Surrogate-model predictions for known or invented materials (not simulated directly).

crystalline Hf3YC4/amorphous HfO2 gate stack / ML-r2SCAN meta-GGA (remark: a learned potential made the glass) / W_sep (unrelaxed) 3.6 J/m^2
V3Au on amorphous ZrO2 / ML-r2SCAN meta-GGA (remark: a learned potential made the glass) / W_sep (unrelaxed) 2.8 J/m^2
VIr/amorphous ZrO2 gate stack, interfacial oxygen 4.5 nm⁻² / ML-r2SCAN meta-GGA (remark: a learned potential made the glass) / W_sep (unrelaxed) 3.7 J/m^2
AlOs/amorphous ZrO2 gate stack / ML-r2SCAN meta-GGA (remark: a learned potential made the glass) / W_sep (unrelaxed) 2.7 J/m^2
crystalline HfTaC2 on amorphous HfO2 / ML-r2SCAN meta-GGA (remark: a learned potential made the glass) / W_sep (unrelaxed) 2.0 J/m^2
Zr3Ga/amorphous HfSiO4 gate stack, interfacial oxygen 7 nm⁻² / ML-r2SCAN meta-GGA (remark: a learned potential made the glass) / W_sep (unrelaxed) 2.2 J/m^2
Bi3Ca/amorphous Al2O3 gate stack / ML-r2SCAN meta-GGA (remark: a learned potential made the glass) / W_sep (unrelaxed) 1.2 J/m^2
crystalline Zr3HfN4/amorphous Al2O3 gate stack / ML-r2SCAN meta-GGA (remark: a learned potential made the glass) / W_sep (unrelaxed) 1.3 J/m^2
crystalline AgIr/amorphous HfSiO4 gate stack, interfacial oxygen 7 nm⁻² / ML-r2SCAN meta-GGA (remark: a learned potential made the glass) / W_sep (unrelaxed) 1.5 J/m^2
TaY/amorphous Al2O3 gate stack / ML-r2SCAN meta-GGA (remark: a learned potential made the glass) / W_sep (unrelaxed) 3.5 J/m^2
Lu3Y/amorphous ZrO2 gate stack / ML-r2SCAN meta-GGA (remark: a learned potential made the glass) / W_sep (unrelaxed) 5.0 J/m^2
Pb3Co/amorphous HfSiO4 gate stack / ML-r2SCAN meta-GGA (remark: a learned potential made the glass) / W_sep (unrelaxed) 0.2 J/m^2